Compound & Symmetry & Functional & Remark & Result \\
\hline
glassy Hf–Zr–Mg–Sr–O–N (15.8 at.% Hf, 10.9 at.% Zr, 6.8 at.% Mg, 4.1 at.% Sr, 58.7 at.% O and 3.7 at.% N) & - & ML-r2SCAN+rVV10 & a learned potential made the glass & elastic modulus 127 GPa \\
Mn₃WS₆ & #146 & ML-r2SCAN & - & predicted bandgap energy 0.00 eV \\